Approximate values: calculated results with some random noise added.

Density functional theory with approximate r2SCAN meta-GGA puts the free energy of grain boundary segregation for Mo in Ti at 550 K at -0.35 eV.
For the valence band offset of GaAs0.5Sb0.5 with respect to GaAs0.1875Sb0.8125 of the GaAsSb (Sb content 50%)/GaAsSb (Sb content 81.25%) interface on a (001) InP substrate, approximate HSE06 + SOC yields -0.41 eV.
For Zn-vacancy-assisted migration of Zn-site Cd in zinc telluride ZnTe (doubly negative), the migration energy (Em) for three-dimensional transport at the approximate r2SCAN meta-GGA level of theory is 1.56 eV.
Checked the approximate r²SCAN+rVV10 with HSE06 band edges valence band offset of PtTe2 with respect to BiOCl for BiOCl on PtTe2 (remark: unreliable, as it has next to no gap; this method failed a lab check: barrier for holes) and got about 3.40 eV.
The approximate r2SCAN meta-GGA result for the (+2/+1) double donor level above the valence band of Sr on Hf's site next to Y on Hf's site in HfO2 (Pca21) (remark: the host may rearrange around Sr_Hf–Y_Hf(+2); the host may rearrange around Sr_Hf–Y_Hf(+1)) is about -0.91 eV.
We report the approximate HSE06 hybrid DFT migration energy (Em) for three-dimensional transport for C_i migration in zinc selenide ZnSe (net charge 0, unpaired electrons: 2) (remark: If the spin changes on the way, to 0 unpaired electrons, the barrier in r2SCAN could be as low as 0.99 eV; If the spin changes on the way, to 0 unpaired electrons, the barrier in HSE06 could be as low as 0.88 eV; In r2SCAN, in the smaller cell, this record's own spin lies at only 0.86 eV at the highest saddle of the path with 0 unpaired electrons) as about 1.51 eV.
Modelling Li as an interstitial at the interface of Si0.5Ge0.5 on Si(001) (1.69×10¹⁴ per cm²) (remark: the alloy is an ordered stand-in) with approximate r2SCAN meta-GGA, one finds that the segregation energy E_seg from the Si0.5Ge0.5 interior is about 0.01 eV.
With approximate HSE06 hybrid DFT, the dopant segregation energy (interface minus Si bulk) for an interstitial hydrogen impurity at the film-substrate interface of Si0.5Ge0.5 on Si(110) (1.19×10¹⁴ per cm²) (remark: the alloy is an ordered stand-in) is about -0.04 eV.
With the approximate HSE06 hybrid DFT functional, the change in band lineup (In0.5Ga0.5P minus GaAs) for H_i at the In0.5Ga0.5P/GaAs(001) heterointerface (1.56×10¹⁴ per cm²) works out to about 0.04 eV.
We report the approximate r²SCAN (VASP, relaxed) energy of segregation from the bulk for B for Si in plane 1 (site 1, with 2 Ge and 2 Si as neighbours) at a contact of amorphous Ti0.50(Si,Ge)0.50 on Si0.5Ge0.5, sample 13 as -0.47 eV.
